Estimated by a model fitted to DFT

compound; symmetry; case; theory; remark; result
sinoite (Si2N2O); -; substitutional Ga on the Si site next to a Si vacancy; estimated DFT-HSE06; -; pair binding energy for Ga_Si^{-1} + V_Si^{+1} ⇌ (Ga_Si–V_Si)^{0} (positive means attraction) 1.17 eV
CuAu-type InGaAs2; -; substitutional Sn on the In site next to a native As interstitial, alloy with ordered site occupancy; ML-estimated DFT-HSE06; shallow levels aren't counted; (0/+2) defect level below the bottom of the conduction band 0.14 eV
cubic diamond (C); -; substitutional P next to substitutional Sr; ML-DFT-HSE06; shallow levels aren't counted; (-1/0) defect level above the top of the valence band 2.99 eV
zinc-blende BN; -; substitutional Ca on the B site next to substitutional Na on the B site; estimated DFT-HSE06; -; pair binding energy for EF = Ev + Eg/2 (positive means attraction) -0.36 eV
ferroelectric orthorhombic HfO2; -; substitutional In on the Hf site next to substitutional Zr on the Hf site; ML-DFT-HSE06; -; pair binding energy for EF = Ev + Eg/2 (positive means attraction) 0.01 eV
monoclinic HfZrO4; Pc; substitutional Ge on the Hf site next to substitutional Li on the Zr site, alloy with ordered site occupancy; ML-estimated DFT-HSE06; -; pair binding energy for Ge_Hf^{0} + Li_Zr^{0} ⇌ (Ge_Hf–Li_Zr)^{0} (positive means attraction) 0.73 eV
wurtzite AlN; -; substitutional B on the Al site next to substitutional Sn on the Al site; ML-predicted DFT-HSE06; shallow levels aren't counted; (-1/+1) defect level below the bottom of the conduction band 1.33 eV
wurtzite GaN; P63mc; substitutional Hf on the Ga site next to interstitial C; ML-DFT-HSE06; -; pair binding energy for Hf_Ga^{+1} + C_i^{+1} ⇌ (Hf_Ga–C_i)^{+2} (positive means attraction) -0.23 eV
molybdenite (MoS2); P63/mmc; substitutional W on the Mo site next to interstitial Ni; ML-DFT-HSE06; -; pair binding energy for EF = Ev + Eg/2 (positive means attraction) -0.06 eV
zinc-blende GaAs; F-43m; P on Ga's site next to a vacancy of As; surrogate DFT-HSE06; -; pair binding energy for P_Ga^{+1} + V_As^{+1} ⇌ (P_Ga–V_As)^{+2} (positive means attraction) 0.81 eV
α-quartz GeO2; P3121; substitutional Ga on the O site next to substitutional S on the O site; estimated DFT-HSE06; shallow levels aren't counted; (0/+1) defect level below the bottom of the conduction band 2.12 eV
diamond-cubic Ge; Fd-3m; substitutional S next to interstitial vanadium; surrogate DFT-HSE06; -; pair binding energy for S_Ge^{0} + vanadium_i^{0} ⇌ (S_Ge–vanadium_i)^{0} (positive means attraction) 1.42 eV